## YAl<sub>3</sub>Cr<sub>2</sub>S<sub>10</sub> (space group #12)
ML-r2SCAN results
transverse elastic wave velocity v<sub>t</sub>: 3.14 km/s

## W2Zn2Ni2SnGa (space group P-4m2)
ML-r2SCAN results
transverse elastic wave velocity v<sub>t</sub>: 2.33 km/s